Estimated by a model fitted to DFT

* corundum Al2O3, migration of the W(Al)–V(Al) pair, q = 0: estimated HSE migration barrier 2.97 eV
* hexagonal La2O3 [P-3m1], C on La's site next to C on O's site: estimated HSE pairing energy (Fermi energy at mid-gap, positive = bound) 2.85 eV
* 2H-AlN, Ga(Al)-O(i) associate: surrogate HSE (remark: shallow levels aren't counted) charge-state transition level (0/2-) referenced to the VBM 3.08 eV
* zincblende GaP [F-43m, cubic], Fe(Ga)-Mo(Ga) associate: surrogate HSE pairing energy (Fe(Ga)^{×} + Mo(Ga)^{•} ⇌ (Fe(Ga)-Mo(Ga))^{•}, positive = bound) 0.32 eV
* HfO2 [Pca21, orthorhombic], N(O)-F(i) associate: surrogate HSE (remark: shallow levels aren't counted) charge-state transition level (3+/2+) referenced to the VBM 1.51 eV
* bcc Nb, migration of the In(Nb)–V(Nb) pair: estimated r²SCAN migration barrier 1.02 eV
* zinc-blende InP [F-43m], Sc on In's site next to a vacancy of In: estimated HSE pairing energy (Fermi energy at the valence band edge, positive = bound) 0.09 eV
* monoclinic ZrO2, Mg(Zr)-Te(O) associate: ML-HSE (remark: shallow levels aren't counted) charge-state transition level (4+/2+) under the CBM 3.94 eV